Values estimated by a neural network for materials that may not exist (not calculations):

crystal	symmetry	system	theory	remark	result
rhabdophane-type lanthanum phosphate	-	-	ML-r2SCAN0	-	static dielectric constant 7.9
a-Ga–Nb–Se (59 at.% Ga, 9 at.% Nb and 32 at.% Se)	-	-	ML-r2SCAN+rVV10	a learned potential made the glass	density 5.41 g/cm³
CsTa6As4	P-6m2	-	ML-r²SCAN	-	bulk modulus 125 GPa
Ga3Ru3AlP2	C2/m	-	ML-r²SCAN	-	bulk modulus 173 GPa
CaNbIn9Ir	Pm-3m	-	ML-r²SCAN	-	bulk modulus 70 GPa
Ni4SiAg3	P4/mmm	-	ML-r²SCAN	-	formation energy -0.03 eV/atom
rhenium	P63/mmc	dilute La dopant	ML-r²SCAN	-	heat of solution from its element 4.64 eV
SmTaB4	P6/mmm	-	ML-r2SCAN+rVV10	-	bulk modulus 231 GPa